Compound & Symmetry & Functional & Remark & Result \\
\hline
Si-terminated CoSi(111) (FeSi type) covered by Pd(001) & - & ML-r2SCAN+rVV10 & this method failed a lab check & separation work 4.0 J/m^2 \\
C8H8Cl2N4Mg & P1, #1 & ML-r2SCAN+rVV10 & without LO-TO splitting & highest optical phonon frequency at Γ 3424 cm^-1 \\
a-ZrAlNbYOx (Zr:Al:Nb:Y = 34:27:24:15) & - & ML-r2SCAN+rVV10 & a learned potential made the glass & density ρ 4.8 g cm⁻³ \\
Bi–Y–Si metallic glass (32 at.% Bi, 31 at.% Y and 37 at.% Si) & - & ML-r2SCAN with HSE06's shift & a learned potential made the glass; this method failed a lab check & predicted band gap energy by the Tauc method 1.5 eV \\
β-AlIn0.25Ga0.75O3/β-AlGaO3 heterojunction on β-Al1.25In0.5Ga0.25O3(010) & - & an ML model of a dielectric-dependent hybrid + spin-orbit coupling & this method failed a lab check & valence band discontinuity ΔE_v (positive if higher in β-AlIn0.25Ga0.75O3) -0.1 eV \\
CdBe2S3 & Cc, #9 & ML-r2SCAN & - & static dielectric constant ε_0 8 \\
Na3Bi2(11-1) & C2/c, #15 & ML-r2SCAN+rVV10 & - & surface energy 0.4 J/m^2 \\
CdTe(110)/Al(111) stack & - & ML-r2SCAN+rVV10 & this method failed a lab check & ideal work of separation (W_sep) 0.7 J/m^2 \\
GaAs(001) contacted by ScRh & - & ML-r2SCAN & - & energy per unit interface area 0.6 J/m^2 \\
Ta–Al–Si metallic glass (53 at.% Ta, 19 at.% Al and 28 at.% Si) & - & ML-r2SCAN & a learned potential made the glass & energy of formation from the elements -0.2 eV/atom \\
β-AlGaO3/β-Al0.75In0.5Ga0.75O3 heterojunction on β-Al0.75Ga1.25O3(001) & - & an ML model of a dielectric-dependent hybrid + spin-orbit coupling & this method failed a lab check & conduction band discontinuity ΔE_c (positive if higher in β-Al0.75In0.5Ga0.75O3) -1.0 eV \\
Cs4CdAs2 & R-3m, #166 & ML-r2SCAN+rVV10 & - & predicted E_gap 0.8 eV \\